Surrogate-model predictions

- cubic TmAu(110)/cubic Co2MnGa(110): ML-estimated r2SCAN+rVV10 ideal work of separation (W_sep) 3.04 J m⁻²
- tetragonal MgF2(101)/rhombohedral La4Ti3O12(0001): ML-estimated r2SCAN+rVV10 ideal work of separation (W_sep) 0.91 J m⁻²
- Pm-3m ErMg(100) on P63/mmc Ta2AlC(0001): ML-estimated r2SCAN+rVV10 ideal work of separation (W_sep) 3.44 J m⁻²
- α-Pt2Si(101)/α-V2C(111): ML-estimated r2SCAN+rVV10 ideal work of separation (W_sep) 3.57 J m⁻²
- cubic Yb(110)/rhombohedral PrAlO3(10-14): ML-estimated r2SCAN+rVV10 (remark: this method failed a lab check: work of separation) ideal work of separation (W_sep) 1.42 J m⁻²
- P6/mmm YB2(10-11) on P63/mmc Nb2GaC(0001): ML-estimated r2SCAN+rVV10 ideal work of separation (W_sep) 3.74 J m⁻²
- hexagonal Sr(10-11)/orthorhombic ScGe(111): ML-estimated r2SCAN+rVV10 ideal work of separation (W_sep) 1.25 J m⁻²
- Ir(001) on a Li2O(110) substrate: ML-estimated r2SCAN+rVV10 (remark: this method failed a lab check: a work of adhesion's change between two substrates) separation work 1.72 J m⁻²
- trigonal PtSe2(0001)/tetragonal Hf2Si(101): ML-estimated r2SCAN+rVV10 ideal work of separation (W_sep) 1.8 J m⁻²
- hexagonal LaZn5(0001)/tetragonal FePd(001): ML-estimated r2SCAN+rVV10 ideal work of separation (W_sep) 3.42 J m⁻²
- Fm-3m GdSb(100) on Cmcm ScSi(010): ML-estimated r2SCAN+rVV10 ideal work of separation (W_sep) 1.51 J m⁻²
- Fm-3m TaN(100) on Fm-3m Mg2Si(111): ML-estimated r2SCAN+rVV10 (remark: this method failed a lab check: work of separation) ideal work of separation (W_sep) 0.98 J m⁻²
- rock-salt InTe(111)/TiSi2(111) [Fddd]: ML-estimated r2SCAN+rVV10 ideal work of separation (W_sep) 1.15 J m⁻²
- monoclinic TaSe3(001)/rhombohedral Ni3S2(01-12): ML-estimated r2SCAN+rVV10 ideal work of separation (W_sep) 1.48 J m⁻²
- hexagonal Ru(10-11)/rhombohedral LiPb(01-12): ML-estimated r2SCAN+rVV10 ideal work of separation (W_sep) 2.77 J m⁻²
- cubic MgAu(111)/cubic BaO(100): ML-estimated r2SCAN+rVV10 (remark: this method failed a lab check: work of separation) ideal work of separation (W_sep) 1.11 J m⁻²